AuIrMg6 (space group Pm-3) by ML-r2SCAN meta-GGA => bare conduction-electron plasma energy E_p 5.27 eV